Estimates for ideal, clean interfaces

[estimated r2SCAN+rVV10] Im-3m V(110) on P63mc CdSe(0001)A (remark: this method failed a lab check: work of separation): separation work = 2.48 J m⁻²
[estimated r2SCAN+rVV10] Fm-3m TaN(100) on P4/mmm BaNb4O6(001): separation work = 1.9 J m⁻²
[estimated r2SCAN+rVV10] tetragonal CuGaS2(110) with a hexagonal Co(10-10) overlayer (remark: this method failed a lab check: work of separation): separation work = 1.86 J m⁻²
[estimated r2SCAN+rVV10] α-SeO2(100) with a monoclinic Pt3Si(11-1) overlayer (remark: this method failed a lab check: work of separation): separation work = 0.73 J m⁻²
[estimated r2SCAN+rVV10] tetragonal Ta3B2(111) with a tetragonal Zr2Si(101) overlayer: separation work = 4.27 J m⁻²
[estimated r2SCAN+rVV10] P41212 Ti5Si4(100) on P63/mmc PtSn(10-11): separation work = 3.3 J m⁻²
[estimated r2SCAN+rVV10] Pm-3m ScAl3(110) on I4/mmm Li2CN2(101) (remark: this method failed a lab check: work of separation): separation work = 0.64 J m⁻²
[estimated r2SCAN+rVV10] P-3m1 Sc2C(01-11) on Pmn21 Cu2CdSiSe4(010) (remark: this method failed a lab check: work of separation): separation work = 1.67 J m⁻²
[estimated r2SCAN+rVV10] Pm-3m YPt3(100) on I4/mmm TaNi2(112): separation work = 5.57 J m⁻²
[estimated r2SCAN+rVV10] P-421c Pd4S(110) on R-3c LaAlO3(11-20) (remark: this method failed a lab check: work of separation): separation work = 1.71 J m⁻²
[estimated r2SCAN+rVV10] P42/mnm GeO2(100) on Fm-3m RbF(100): separation work = 0.22 J m⁻²
[estimated r2SCAN+rVV10] RhSi(001)–Pt3Sn(111) interface (remark: this method has passed no lab check, and failed one on pairs that react): ideal work of separation (W_sep) = 2.76 J m⁻²
[estimated r2SCAN+rVV10] α-GaF3(01-12) with a tetragonal Hf2Ge(112) overlayer (remark: this method failed a lab check: work of separation): separation work = 2 J m⁻²
[estimated r2SCAN+rVV10] body-centered cubic Li(100) with a tetragonal MnIr(110) overlayer: separation work = 2.6 J m⁻²
[estimated r2SCAN+rVV10] D03 LaMg3(110) with a rhombohedral Ti5Al2C3(0001) overlayer: separation work = 2.59 J m⁻²
[estimated r2SCAN+rVV10] cubic C(110) with a hexagonal NiAs(10-10) overlayer (remark: this method failed a lab check: work of separation): separation work = 2.37 J m⁻²
[estimated r2SCAN+rVV10] cubic KMgF3(100) with a cubic LaPt2(100) overlayer (remark: this method failed a lab check: work of separation): separation work = 1.43 J m⁻²
[estimated r2SCAN+rVV10] I41/amd YSi2(001) on Im-3m Li(110): separation work = 2.1 J m⁻²
[estimated r2SCAN+rVV10] P63/mcm Zr5Ge3(0001) on P-3m1 SrZn2P2(0001) (remark: this method failed a lab check: work of separation): separation work = 2.18 J m⁻²
[estimated r2SCAN+rVV10] chalcopyrite MgGeP2(100) with a tetragonal W2B(001) overlayer (remark: this method failed a lab check: work of separation): separation work = 3.68 J m⁻²
[estimated r2SCAN+rVV10] P63/mmc V2GaC(0001) on F-43m AlAs(110) (remark: this method failed a lab check: work of separation): separation work = 2.89 J m⁻²
[estimated r2SCAN+rVV10] tetragonal CdZnTe2(100) [zincblende (110)] with a cubic CrN(100) overlayer: separation work = 0.54 J m⁻²
[estimated r2SCAN+rVV10] cubic V3Sb(100) with a tetragonal TiAl3(101) overlayer: separation work = 3.75 J m⁻²
[estimated r2SCAN+rVV10] NaCl-type PaN(100) with a cubic LaPb3(111) overlayer: separation work = 1.6 J m⁻²